Machine-learning estimates, not calculations

| Crystal | Case | Method | Remark | Result |
|---|---|---|---|---|
| cubic In2O3 | Ta in place of one In atom beside Be in place of one In atom | ML-predicted HSE06 | shallow levels aren't counted | +2/+1 thermodynamic level (from VBM) 0.5 eV |
| monoclinic HfO2 | Sr replacing a Hf atom beside Ag substituting for Hf | ML-predicted HSE06 | shallow levels aren't counted | (-2/-3) level measured from the valence band maximum 1.69 eV |